Approximate values: calculated results with some random noise added.

System: a Σ = 5 (310) grain boundary in iridium with a substitutional Cl solute occupying the roomy site; functional: approximate r2SCAN (Ansatz, on a learned potential's structure, mesh ang: 32); ΔE_seg per defect: about -2.96 eV.
Next is a complex of yttrium substituting for aluminum and germanium substituting for aluminum (YAl–GeAl) in wurtzite aluminum nitride (P6₃mc), where approximate HSE06 puts the E_bind (neutral pair from neutral constituents, positive if bound) at 0.80 eV.
Here the (2−/3−) defect level below the bottom of the conduction band for a complex of carbon substituting for silicon and aluminum substituting for silicon (CSi–AlSi) in β-silicon nitride (P6₃/m) is given by approximate HSE06 as 1.03 eV.
Next is a complex of zirconium substituting for aluminum and nitrogen substituting for oxygen (ZrAl–NO) in corundum (alumina), where approximate r2SCAN puts the lowest obtained energy ΔE_min at 4.33 Å defect spacing and charge 0, measured from the closest-pair configuration at 0.98 eV.
In the case of interstitial oxygen at the interface of germanium grown on (110)-oriented silicon (1.59×10¹⁴ atoms/cm²), the segregation energy from bulk Ge from approximate r2SCAN is -1.55 eV.
We consider a complex of silicon substituting for aluminum and silicon substituting for aluminum (SiAl–SiAl) in cubic aluminum arsenide, for which the approximate HSE06 metastable donor ionization energy (+/0) is 0.46 eV.
Estimated change in the band discontinuities ΔEv and ΔEc (In₀.₅Ga₀.₅As minus InP) for interfacial Al occupying Ga or In lattice sites in the In₀.₅Ga₀.₅As/InP(001) heterostructure (1.43×10¹⁴ atoms/cm²) (approximate r2SCAN): about 0.02 eV.
